Predictions of a model fitted to DFT for possibly hypothetical materials (not simulated directly).

## Sc<sub>6</sub>BBi<sub>2</sub> (Fm-3m), neutral Bi vacancy defect, Bi-rich conditions
ML-DFT (r2SCAN) results
defect formation enthalpy ΔH<sub>f</sub>: 3.77 eV

## CuGeP2 (I-42d), neutral Cu vacancy, Cu-rich
ML-DFT (r2SCAN) results
defect formation enthalpy ΔH<sub>f</sub>: 1.64 eV

## La<sub>8</sub>Bi<sub>3</sub>Te<sub>4</sub>Se (Amm2), neutral Se vacancy defect, Se-rich conditions
ML-r2SCAN+rVV10 results
defect formation enthalpy ΔH<sub>f</sub>: 5.01 eV

## Ag2ZnSnTeS3 (Cm), neutral Ag vacancy, Ag-rich
ML-r2SCAN+rVV10 results
defect formation enthalpy ΔH<sub>f</sub>: 0.40 eV